Machine-learning estimates, not calculations

HfO2 in #29, C_i–B_Hf center; ML-estimated HSE06 (remark: shallow levels aren't counted); (+3/+1) charge transition level above the VBM: 3.17 eV
wurtzite GaN in P63mc, vacancy of Ga next to interstitial K; ML-HSE06 (remark: shallow levels aren't counted); (0/−1) charge transition level above the VBM: 1.22 eV
low quartz (SiO2), Cr_i–Be_Si center; ML-estimated HSE06 (remark: shallow levels aren't counted); (−1/−2) charge transition level above the VBM: 7.44 eV
monoclinic Ga2O3, Co_i–v_O center; ML-estimated HSE06 (remark: shallow levels aren't counted); (+3/+2) charge transition level above the VBM: 2.09 eV
4H-SiC in P63mc, Zn on C's site next to a vacancy of C; ML-predicted HSE06 (remark: shallow levels aren't counted); (0/−1) charge transition level above the VBM: 2.31 eV
beta-Si3N4, O_i–Be_i center; estimated HSE06 (remark: shallow levels aren't counted); (+1/0) charge transition level above the VBM: 0.89 eV
theta-Al2O3 in C2/m, In on Al's site next to P on O's site; ML-HSE06 (remark: shallow levels aren't counted); (+1/0) charge transition level above the VBM: 2.46 eV
hexagonal GeO2, Co_i–Si_Ge center; ML-estimated HSE06 (remark: shallow levels aren't counted); (+1/−1) charge transition level above the VBM: 4.98 eV